A fitted model's guesses for possibly hypothetical materials (not simulated directly).

## amorphous Se0.61Mo0.2Te0.19
ML-r2SCAN+rVV10 results
remark: a learned potential made the glass
density: 5.02 g/cm³

## amorphous Ta0.82Al0.11Zr0.07Ox
ML-r2SCAN+rVV10 results
remark: a learned potential made the glass
density: 7.05 g/cm³

## amorphous Zr0.33Ge0.26Al0.22In0.19Ox
ML-r2SCAN+rVV10 results
remark: a learned potential made the glass
density: 5.00 g/cm³

## amorphous La62Mo24Y14 oxynitride with 13% N
ML-r2SCAN+rVV10 results
remark: a learned potential made the glass
density: 6.04 g/cm³

## amorphous Cu54La46 oxide
ML-r2SCAN+rVV10 results
remark: a learned potential made the glass
density: 6.07 g/cm³

## amorphous Zr0.55Bi0.28Ge0.17Ox
ML-r2SCAN+rVV10 results
remark: a learned potential made the glass
density: 6.22 g/cm³

## amorphous B0.52W0.42Ni0.06
ML-r2SCAN meta-GGA results
remark: a learned potential made the glass
density: 13.49 g/cm³

## amorphous Si63Ca17Ti14Al6 oxide
ML-r2SCAN+rVV10 results
remark: a learned potential made the glass
density: 2.63 g/cm³

## amorphous Ga0.58Zn0.42Ox
ML-r2SCAN+rVV10 results
remark: a learned potential made the glass
density: 5.28 g/cm³

## amorphous Ir58Ge29Si13 oxide
ML-r2SCAN+rVV10 results
remark: a learned potential made the glass
density: 6.31 g/cm³

## amorphous ZnMgOx (Zn:Mg = 62:38)
ML-r2SCAN+rVV10 results
remark: a learned potential made the glass
density: 4.53 g/cm³

## amorphous zirconium titanium oxide (Ti/(Zr+Ti) = 0.18)
ML-r2SCAN+rVV10 results
remark: a learned potential made the glass
density: 5.27 g/cm³

## amorphous Hf0.36Zr0.28La0.27Nb0.09Ox
ML-r2SCAN+rVV10 results
remark: a learned potential made the glass
density: 6.99 g/cm³

## amorphous Se0.55Te0.23In0.22
ML-r2SCAN+rVV10 results
remark: a learned potential made the glass
density: 5.37 g/cm³

## amorphous Al0.45Zr0.35Pb0.2Ox
ML-r2SCAN+rVV10 results
remark: a learned potential made the glass
density: 5.28 g/cm³

## amorphous Ga63B25Mn12
ML-r2SCAN meta-GGA results
remark: a learned potential made the glass
density: 5.96 g/cm³